ML estimates for possibly hypothetical materials

ML-DFT (r2SCAN) gives Ba$_2$ZnSb$_2$ (#122) a vibrational free energy (1000 K) of -541 meV/atom.
ML-DFT (r2SCAN) predicts that ordered Y$_2$Se$_{2.5}$S$_{0.5}$ (#12) has a vibrational free energy (1000 K) of -433 meV/atom.
ML-r²SCAN+rVV10 predicts that ordered Cs$_{1.5}$K$_{0.5}$Se (#115) has a vibrational free energy (1000 K) of -609 meV/atom.
ML-r²SCAN+rVV10 predicts that Na2Al2TeS3 (C2) has a vibrational free energy (1000 K) of -355 meV/atom.
ML-DFT (r2SCAN) predicts that Sr6Cd2CuAgO12 (Pmm2) has a vibrational free energy (1000 K) of -302 meV/atom.
ML-r²SCAN+U predicts that RbAgCO3 (Ibca) has a vibrational free energy (1000 K) of -257 meV/atom.
ML-r²SCAN+rVV10 gives Sr$_2$CaGa$_2$P$_4$ (#12) a vibrational free energy (1000 K) of -371 meV/atom.
ML-r²SCAN+rVV10 predicts that lanthanum(III) iodide (LaI$_3$) (#148) has a vibrational free energy (1000 K) of -605 meV/atom.
ML-DFT (r2SCAN) predicts that ScGaS (P21/c) has a vibrational free energy (1000 K) of -357 meV/atom.
ML-r²SCAN+rVV10 predicts that Sc2PS2 (Cc) has a vibrational free energy (1000 K) of -299 meV/atom.
ML-DFT (r2SCAN) predicts that Ca$_2$Rh$_3$IrAs$_4$ (#115) has a vibrational free energy (1000 K) of -397 meV/atom.
ML-DFT (r2SCAN) predicts that BeInRhO$_4$ (#91) has a vibrational free energy (1000 K) of -161 meV/atom.